None of the values below was calculated or measured; each is a machine-learned estimate of what the named method would yield. Some random noise has been added.

The ML-r2SCAN data give the segregation energy (minimum dopant energy over interface sites minus its energy within the semiconductor) for interstitial Pd sitting between the amorphous Dy0.6Hf0.4O1.7 film and the SiGe3(001) surface (remark: an idealized interface; a learned potential made the glass) as about -1.9 eV.
Based on ML-r2SCAN, the interface segregation energy (lowest-energy interface site minus semiconductor bulk site) for one W atom in an interstitial position at the interface of CaGe2 (CaSi2 type) on Si(111) (remark: an idealized interface) is estimated at -0.24 eV.
The ML-r2SCAN data give the segregation energy (energy change on moving the dopant from inside the semiconductor to its most stable interface site) for an interstitial Pt atom in the interfacial region of Ir2Si/Si(111) (remark: an idealized interface) as -2.1 eV.
Applied to the C_Si substitutional defect at an interface site in the Au/Si(111) stack (remark: an idealized interface), ML-r2SCAN gives the segregation energy per dopant atom as -0.4 eV.
The value we adopt for the ML-r2SCAN bulk-to-interface transfer energy (dopant energy at the best interface site minus that in the semiconductor) of a single Bi atom replacing Ge at the LaZn5/Ge(001) interface (remark: an idealized interface) is -1.2 eV.
